At the ML-r²SCAN with HSE06 band edges level, a germanium antisite on the zinc site (Ge_Zn) in ZnGeO3 (R3c) (remark: further charges may be stable) shows a trap level Et − Ev (0/+1) of 3.6 eV.